Approximate values from a learned model (not first-principles results):

Task: estimate the ML-r²SCAN+rVV10 result for glassy ZrAlOxNy (Zr:Al = 80:20, O:N = 91:9) (remark: a learned potential made the glass).
Answer: density 5.16 g/cc

Q: What does ML-r²SCAN+rVV10 give for glassy Zn0.72Ta0.28O1.42 (remark: a learned potential made the glass)?
A: The density is 6.67 g/cc.

Q: What does ML-r²SCAN+rVV10 give for glassy Ti0.77W0.23O2.23 (remark: a learned potential made the glass)?
A: The density is 4.65 g/cc.

Q: What does ML-r²SCAN+rVV10 give for amorphous Sb31Ge17Te52 (remark: a learned potential made the glass)?
A: The density is 5.77 g/cc.

Q: What does ML-r²SCAN give for amorphous Fe51B24Co16Ta9 (remark: a learned potential made the glass)?
A: The density is 8.89 g/cc.

Task: estimate the ML-r²SCAN+rVV10 result for amorphous Ta87Nb10Al3 oxide (remark: a learned potential made the glass).
Answer: density 7.02 g/cc

Q: What does ML-r²SCAN+rVV10 give for glassy Al0.63Zn0.37O1.315 (remark: a learned potential made the glass)?
A: The density is 3.86 g/cc.

Task: estimate the ML-r²SCAN+rVV10 result for glassy SiCaZrBOxNy (Si:Ca:Zr:B = 54:20:16:10, O:N = 65:35) (remark: a learned potential made the glass).
Answer: density 3.17 g/cc

Q: What does ML-r²SCAN+rVV10 give for glassy Zr0.62Nb0.31Ba0.07O2.085 (remark: a learned potential made the glass)?
A: The density is 5.22 g/cc.

Task: estimate the ML-r²SCAN+rVV10 result for amorphous Zn51Al49 oxide (remark: a learned potential made the glass).
Answer: density 4.17 g/cc

Task: estimate the ML-r²SCAN+rVV10 result for glassy Nb0.96Si0.04O2.48 (remark: a learned potential made the glass).
Answer: density 4.03 g/cc

Q: What does ML-r²SCAN+rVV10 give for glassy Ti0.73Si0.27O2 (remark: a learned potential made the glass)?
A: The density is 3.35 g/cc.

Q: What does ML-r²SCAN give for melt-quenched amorphous Fe0.85W0.02B0.13 (remark: a learned potential made the glass)?
A: The density is 7.81 g/cc.

Q: What does ML-r²SCAN+rVV10 give for glassy Ti0.55Sc0.45O1.775 (remark: a learned potential made the glass)?
A: The density is 3.91 g/cc.

Q: What does ML-r²SCAN+rVV10 give for glassy Ga0.58Ge0.07Sb0.35 (remark: a learned potential made the glass)?
A: The density is 5.76 g/cc.

Q: What does ML-r²SCAN+rVV10 give for glassy Nb0.44Ba0.41La0.08Si0.07O1.77 (remark: a learned potential made the glass)?
A: The density is 4.95 g/cc.